Output of a DFT surrogate for possibly hypothetical materials (not calculations):

We ran ML-r²SCAN on Y₁₄Ta₈Al₇Ag₁₄Ir (space group R-3m) and found that its average interband dielectric loss factor ε″ over the 800–2500 nm band is 42.8. When LaHf₃Sc₂N₆ (space group C2/m) is calculated with ML-r²SCAN, the average interband dielectric loss factor ε″ over the 800–2500 nm band is 13.6. We ran ML-r²SCAN on Sc₃CoV₂ (space group P4/mmm) and found that its average interband dielectric loss factor ε″ over the 800–2500 nm band is 27.0. When Ni6GaMg2 (space group P-3m1) is calculated with ML-r²SCAN, the average interband dielectric loss factor ε″ over the 800–2500 nm band is 45.7. We ran ML-r²SCAN on MgLaSb₄ (space group P2₁/c) and found that its average interband dielectric loss factor ε″ over the 800–2500 nm band is 23.7. We ran ML-r²SCAN on YPt₉In₂ (space group P4/mmm) and found that its average interband dielectric loss factor ε″ over the 800–2500 nm band is 32.6. We ran ML-r²SCAN on YPd3Te (space group I4mm) and found that its average interband dielectric loss factor ε″ over the 800–2500 nm band is 21.1. When PuAg2 (space group Pmma) is calculated with ML-r²SCAN, the average interband dielectric loss factor ε″ over the 800–2500 nm band is 42.6. We ran ML-r²SCAN+rVV10 on Eu₆Au₂Cu (space group Fmmm) and found that its average interband dielectric loss factor ε″ over the 800–2500 nm band is 28.0. When Co₂Al₂Ge (space group P-3m1) is calculated with ML-r²SCAN, the average interband dielectric loss factor ε″ over the 800–2500 nm band is 17.2. When Nb₂V₃N (space group P6₃/mmc) is calculated with ML-r²SCAN, the average interband dielectric loss factor ε″ over the 800–2500 nm band is 49.8. We ran ML-r²SCAN on HfCo₂Be (space group P4/mmm) and found that its average interband dielectric loss factor ε″ over the 800–2500 nm band is 27.2.